Properties predicted by machine learning for real and hypothetical materials (not first-principles results).

Crystal; Symmetry; System; Method; Remark; Result
CdAlSbSe; Pca21; -; ML-DFT-r2SCAN; without LO-TO splitting; top zone-centre optical mode 340 cm-1
SrLuO2; R-3m, #166; (01-12) surface plane; ML-DFT-r2SCAN; -; work function φ 2.90 eV
V on ZnO(000-1); -; -; ML-DFT-r2SCAN; -; interface energy E_int -2.80 J m⁻²
C17H14CoN2O4; P-1; -; ML-r2SCAN+rVV10; without LO-TO splitting; top zone-centre optical mode 3316 cm-1
Co3Tc on amorphous SiO2; -; -; ML-DFT-r2SCAN; a learned potential made the glass; work per unit area to separate the interface without relaxation 1.04 J m⁻²
Ag3V4S8; Ibam, #72; (010) surface plane, from the bulk band edges; ML-r2SCAN+rVV10; -; ionization potential 5.43 eV
Fm-3m PbTe (100)/F-43m ScAuSn (100) heterojunction; -; -; ML-r2SCAN+rVV10 with HSE06 band edges; -; valence band offset Ev(film) − Ev(substrate) -1.04 eV
ScPS4; C2/c; -; ML-DFT-HSE06; -; estimated band gap 2.71 eV
Mg2Zn2Te3S; Pc, #7; -; ML-r2SCAN+rVV10; -; shear modulus 19.4 GPa
Mn2V3O8(OH); P2_1/m, #11; -; ML-r2SCAN+U; -; formation energy -2.25 eV/atom
Cu2SiC2; P6_3mc, #186; (10-11) surface plane; ML-DFT-r2SCAN; -; surface energy σ 1.27 J m⁻²
In0.625Ga0.375As0.5Sb0.5/CdSe heterojunction, strained to ZnTe (001); -; -; ML-HSE06 with spin–orbit coupling; this method failed a lab check; valence band offset Ev(first layer) − Ev(second layer) 1.21 eV
La3Y8Sc4Sb15; Immm, #71; -; ML-r2SCAN+rVV10; -; formation energy -1.31 eV/atom
Cr2Ga2OF6; Fd-3m, #227; -; ML-r2SCAN+U; -; hole mass 14.2 m₀
SrHf0.75Ti0.25O3/PbSnO3 on SrHf0.75Ti0.25O3(001); -; -; an ML model of a dielectric-dependent hybrid with spin–orbit coupling; this method failed a lab check; valence band offset Ev(first layer) − Ev(second layer) -0.85 eV
Mg4MnS4Se; I-4, #82; -; ML-r2SCAN+rVV10 and HSE06; -; static relative permittivity 6.36
amorphous AlTiWOx (Al:Ti:W = 57:27:16); -; -; ML-DFT-r2SCAN; a learned potential made the glass; static relative permittivity εr 12.7
MgHgSeS; Cm; -; ML-DFT-r2SCAN; -; effective mass of electrons 0.153 m₀
MgHf4SnC2; C2/m, #12; -; ML-DFT-r2SCAN; -; shear modulus 78 GPa
MgHf2O5; Cmcm, #63; -; ML-DFT-r2SCAN; -; static relative permittivity 12.1
La3Ru/amorphous Al2O3; -; -; ML-DFT-r2SCAN; a learned potential made the glass; work per unit area to separate the interface without relaxation 2.77 J m⁻²
ZnV5O12; P1, #1; -; ML-DFT-HSE06; -; ion-clamped dielectric constant 4.78
Fm-3m NdSb(100) on I41md TaP(001); -; -; ML-r2SCAN+rVV10; this method failed a lab check; work of separation 2.64 J m⁻²
monolayer MoSi2N4 on Cu(100); -; -; ML-r2SCAN+rVV10 with HSE06 band edges; this method failed a lab check; Schottky barrier height for electrons 0.13 eV
CdS0.25Se0.75/In0.5625Al0.125Ga0.3125As heterojunction, strained to InAs (001); -; -; ML-HSE06 with spin–orbit coupling; this method failed a lab check; valence band offset Ev(first layer) − Ev(second layer) -0.92 eV
Ba2Sr(LuO3)2; C2/m, #12; (11-1) surface plane; ML-DFT-r2SCAN; -; surface energy σ 0.76 J m⁻²
Hf3Sr/amorphous SiO2; -; -; ML-DFT-r2SCAN; a learned potential made the glass; work per unit area to separate the interface without relaxation 2.60 J m⁻²
SnO2; C2/m, #12; O vacancy defect (VO), Δμ at the growth limit of lowest defect ΔHf; ML-r2SCAN with HSE06 band edges; further charges may be stable; defect formation energy at mid-gap -0.35 eV
amorphous Si-Y-B-O-N (cation ratio Si:Y:B = 47:28:25, N/(N+O) = 0.34); -; -; ML-r2SCAN+rVV10; a learned potential made the glass; volumetric mass density 3.40 g/cc
HfZr2W6O24; C2/c, #15; -; ML-r2SCAN+U, with HSE06's ε∞; -; static relative permittivity 11.6
ScIrNiAl; I4_1md, #109; -; ML-DFT-r2SCAN; -; B0 169 GPa
Mn2Sn3Ge4N6; P2_1, #4; -; ML-DFT-r2SCAN; -; clamped-ion permittivity ε∞ computed with the r2SCAN functional 12.7